Estimates, from a fitted model

For each compound: ML-estimated θ_D [K]; ML-estimated highest phonon frequency [cm⁻¹]
LiSe₂ = 250, 312
NaAl₀.₉₈Ga₀.₀₂Si = 380, 398
BaGa9Fe2 = 300, 285
Ca2Mn3As2O2 = 300, 448
EuVSi₃Pt₃ = 270, 446
CeTe₁₃ = 150, 165
Zr2Ni0.22Fe0.78 = 250, 220
Pt₁₂In₁₃Y₁₆ = 230, 201
PdMo = 400, 230
AgAlBaSe₃ = 210, 346
MoAgO₅F₂ = 220, 1063
SReGe = 370, 433
CoIn = 300, 225
P₄Co₂S₁₃ = 230, 589
Zn5P (P4/mmm) = 270, 316
CsAl0.985Ga0.015Si = 240, 431